Estimates for ideal, clean interfaces

crystal	functional	remark	result
P-6m2 WC(11-20)/P4_2/mnm TiO2(110) stack	ML-predicted r2SCAN+rVV10	this method failed a lab check: work of separation	work of separation per unit area 2.02 J/m2
Ba(110) in contact with ZrN(110)	ML-predicted r2SCAN+rVV10	this method has passed no lab check, and failed one on pairs that react	interface separation energy 2.04 J/m2
I-42m Cu2HgGeS4(001)/P4_2/mnm GeO2(100) stack	ML-predicted r2SCAN+rVV10	-	work of separation per unit area 0.33 J/m2
Fm-3m Al(111)/I-42d SiO2(101) stack	ML-predicted r2SCAN+rVV10	this method failed a lab check: work of separation	work of separation per unit area 1.91 J/m2
P2_1/c LaTaO4(001)/R-3c LaAlO3(10-14) stack	ML-predicted r2SCAN+rVV10	-	work of separation per unit area 1.78 J/m2
Pm-3m ZrRu(111)/Pnma BaCl2(001) stack	ML-predicted r2SCAN+rVV10	this method failed a lab check: work of separation	work of separation per unit area 1.12 J/m2
P6/mmm VB2(10-12)/C2/m Ga2O3(100) stack	ML-predicted r2SCAN+rVV10	this method failed a lab check: work of separation	work of separation per unit area 1.94 J/m2
Pm-3m TiIr3(100) on I41/a CaWO4(001)	ML-predicted r2SCAN+rVV10	this method failed a lab check: work of separation	work of separation per unit area 1.94 J/m2
Pm-3m PrCd(100)/Fm-3m CdF2(110) stack	ML-predicted r2SCAN+rVV10	this method failed a lab check: work of separation	work of separation per unit area 2.6 J/m2
I4/mcm Nb5Si3(100)/Fm-3m ScS(100) stack	ML-predicted r2SCAN+rVV10	-	work of separation per unit area 2 J/m2
Fm-3m NaBr(100)/Pnma BaCu2S2(100) stack	ML-predicted r2SCAN+rVV10	-	work of separation per unit area 0.58 J/m2
C2/c GdNbO4(010) on R-3m RbDyS2(11-20)	ML-predicted r2SCAN+rVV10	-	work of separation per unit area 0.67 J/m2
Imma BaAg2(011)/Im-3m V(110) stack	ML-predicted r2SCAN+rVV10	-	work of separation per unit area 1.96 J/m2
P-3m1 SiTe2(01-11) on Pnma Ca2Ge(001)	ML-predicted r2SCAN+rVV10	this method failed a lab check: work of separation	work of separation per unit area 1.24 J/m2
P-31m Ta2N(0001)/R-3m TlBiTe2(0001) stack	ML-predicted r2SCAN+rVV10	this method failed a lab check: work of separation	work of separation per unit area 1.73 J/m2
Fd-3m SrPd2(111)/Fm-3m Ac(100) stack	ML-predicted r2SCAN+rVV10	-	work of separation per unit area 1.92 J/m2
Ce(001) in contact with MgSiN2(100)	ML-predicted r2SCAN+rVV10	this method failed its lab check	interface separation energy 2.13 J/m2
W(110) on Ca-ended CaTiO3(010) (orthorhombic perovskite structure)	ML-predicted r2SCAN+rVV10	this method failed a lab check: a work of adhesion's change between two substrates	interface separation energy 1.47 J/m2
I4/m Ta4N5(100) on P-6m2 LiPd(10-11)	ML-predicted r2SCAN+rVV10	-	work of separation per unit area 2.34 J/m2
Cd(0001) in contact with MoO3(100)	ML-predicted r2SCAN+rVV10	this method failed a lab check: a work of adhesion's change between two substrates	interface separation energy 0.61 J/m2
Mg(0001) on La2SiO5(−101) (X1 oxyorthosilicate structure)	ML-predicted r2SCAN+rVV10	this method failed a lab check: a work of adhesion's change between two substrates	interface separation energy 0.78 J/m2
Cmc2_1 Cs2Se3(110)/R-3m KDyS2(0001) stack	ML-predicted r2SCAN+rVV10	-	work of separation per unit area 0.4 J/m2
Im-3 IrP3(100) on P31c Si3N4(10-10)	ML-predicted r2SCAN+rVV10	-	work of separation per unit area 2.52 J/m2
Fm-3m YP(100) on R32 Ni3S2(10-11)	ML-predicted r2SCAN+rVV10	-	work of separation per unit area 1.79 J/m2
I4/mcm W5Si3(110)/Fm-3m SrO(100) stack	ML-predicted r2SCAN+rVV10	this method failed a lab check: work of separation	work of separation per unit area 1.13 J/m2
Fm-3m Au(111)/Pm-3m Fe4N(110) stack	ML-predicted r2SCAN+rVV10	-	work of separation per unit area 3.18 J/m2
Pm-3m LaPd3(100)/Pmn2_1 WTe2(001) stack	ML-predicted r2SCAN+rVV10	-	work of separation per unit area 1.36 J/m2
R-3c NdAlO3(01-12)/Pnma MoO3(100) stack	ML-predicted r2SCAN+rVV10	-	work of separation per unit area 1.23 J/m2
P6/mmm SrAg5(10-10)/P6/mmm AlB2(10-11) stack	ML-predicted r2SCAN+rVV10	-	work of separation per unit area 1.77 J/m2
C2/m TaTe2(20-1) on P-6m2 LiPd(0001)	ML-predicted r2SCAN+rVV10	-	work of separation per unit area 1.63 J/m2
P6_3/mmc Ru(10-11)/Pm-3m NdHg(111) stack	ML-predicted r2SCAN+rVV10	-	work of separation per unit area 3.47 J/m2
P3_121 IrGe4(10-11)/Fm-3m Th(100) stack	ML-predicted r2SCAN+rVV10	-	work of separation per unit area 2.74 J/m2